Estimates from a network trained on simulations for possibly hypothetical materials:

Crystal  Space group  Functional  Result
tin barium titanium oxide SnBaTiO4  P6_1  ML-r2SCAN+U  estimated minimum direct band gap 3.3 eV
Nb4C3P  P63/mmc  ML-r²SCAN  perceptual lightness L* 82